Properties predicted by machine learning for known or invented materials

At the ML-r2SCAN+U level, Cl18Th6Tl2U (space group R-3, No. 148) shows a Debye characteristic temperature from the first moment of the phonon spectrum of 257 K.
According to ML-r2SCAN meta-GGA, Zr5Cu2Ag5Au3 (space group P21) has a Debye characteristic temperature from the first moment of the phonon spectrum of 247 K.
According to ML-r2SCAN+U, CrFe3O9Sr3 (space group R-3, No. 148) has a Debye characteristic temperature from the first moment of the phonon spectrum of 612 K.
At the ML-r2SCAN meta-GGA level, Pt9ScSiTi (space group P3m1, No. 156) shows a Debye characteristic temperature from the first moment of the phonon spectrum of 281 K.
According to ML-r2SCAN+rVV10, PrBiF6 (space group P1) has a Debye characteristic temperature from the first moment of the phonon spectrum of 434 K.
According to ML-r2SCAN+U, CrF6Rb2 (space group Fm-3m, No. 225) has a Debye characteristic temperature from the first moment of the phonon spectrum of 471 K.
At the ML-r2SCAN meta-GGA level, MoNa3O5 (space group I4/mmm, No. 139) shows a Debye characteristic temperature from the first moment of the phonon spectrum of 604 K.
According to ML-r2SCAN meta-GGA, B2Hf2O7 (space group C2/c, No. 15) has a Debye characteristic temperature from the first moment of the phonon spectrum of 995 K.
According to ML-r2SCAN+rVV10, SeTe2Tl2 (space group Cc, No. 9) has a Debye characteristic temperature from the first moment of the phonon spectrum of 146 K.
According to ML-r2SCAN meta-GGA, BiKO3 (space group Fd-3m, No. 227) has a Debye characteristic temperature from the first moment of the phonon spectrum of 535 K.
According to ML-r2SCAN+rVV10, Sr3Cd3In4As8 (space group Pc) has a Debye characteristic temperature from the first moment of the phonon spectrum of 239 K.
At the ML-r2SCAN meta-GGA level, O3TiY (space group R3c, No. 161) shows a Debye characteristic temperature from the first moment of the phonon spectrum of 644 K.
At the ML-r2SCAN+rVV10 level, BiO3Tl3 (space group P2_13, No. 198) shows a Debye characteristic temperature from the first moment of the phonon spectrum of 339 K.
At the ML-r2SCAN+rVV10 level, CuNbPtS4 (space group I-4, No. 82) shows a Debye characteristic temperature from the first moment of the phonon spectrum of 424 K.
At the ML-r2SCAN+rVV10 level, C2N7Pt3Se4 (space group Ibca, No. 73) shows a Debye characteristic temperature from the first moment of the phonon spectrum of 851 K.
According to ML-r2SCAN+rVV10, Ba2CMgTe (space group C2/c, No. 15) has a Debye characteristic temperature from the first moment of the phonon spectrum of 327 K.
At the ML-r2SCAN meta-GGA level, Na3La(SnO3)3 (space group Ama2) shows a Debye characteristic temperature from the first moment of the phonon spectrum of 601 K.
According to ML-r2SCAN+U, FeO6PtSb (space group P-31c, No. 163) has a Debye characteristic temperature from the first moment of the phonon spectrum of 761 K.
At the ML-r2SCAN meta-GGA level, Ca4Mo2O8Pt3Se6 (space group Pnma, No. 62) shows a Debye characteristic temperature from the first moment of the phonon spectrum of 503 K.
According to ML-r2SCAN meta-GGA, KS4SiY (space group P2_1, No. 4) has a Debye characteristic temperature from the first moment of the phonon spectrum of 438 K.
At the ML-r2SCAN meta-GGA level, OPd2S2Sr (space group I-4, No. 82) shows a Debye characteristic temperature from the first moment of the phonon spectrum of 431 K.
At the ML-r2SCAN meta-GGA level, ordered Ba0.5Sr1.5Sn (space group C2/m, No. 12) shows a Debye characteristic temperature from the first moment of the phonon spectrum of 159 K.
At the ML-r2SCAN meta-GGA level, LaO6PdSb (space group P312, No. 149) shows a Debye characteristic temperature from the first moment of the phonon spectrum of 705 K.
At the ML-r2SCAN meta-GGA level, Rh2Sc (space group Fd-3m, No. 227) shows a Debye characteristic temperature from the first moment of the phonon spectrum of 306 K.
At the ML-r2SCAN+rVV10 level, C4H8F2NpO3 (space group C2/c) shows a Debye characteristic temperature from the first moment of the phonon spectrum of 2035 K.
At the ML-r2SCAN+rVV10 level, BeS6Si2Sr (space group I4/mcm, No. 140) shows a Debye characteristic temperature from the first moment of the phonon spectrum of 561 K.
According to ML-r2SCAN meta-GGA, CaRa3RhS6 (space group R-3c, No. 167) has a Debye characteristic temperature from the first moment of the phonon spectrum of 315 K.
According to ML-r2SCAN+rVV10, CsGeRbSn2Te5 (space group P-1, No. 2) has a Debye characteristic temperature from the first moment of the phonon spectrum of 171 K.
According to ML-r2SCAN meta-GGA, Ag2SnTe4Zn (space group I-42m, No. 121) has a Debye characteristic temperature from the first moment of the phonon spectrum of 202 K.
According to ML-r2SCAN meta-GGA, GeNbO12P3 (space group R3c, No. 161) has a Debye characteristic temperature from the first moment of the phonon spectrum of 998 K.
At the ML-r2SCAN+rVV10 level, Sr2GeO2S2 (space group P21/m) shows a Debye characteristic temperature from the first moment of the phonon spectrum of 488 K.
At the ML-r2SCAN meta-GGA level, Ba2CoMo3O14Sb (space group P312, No. 149) shows a Debye characteristic temperature from the first moment of the phonon spectrum of 672 K.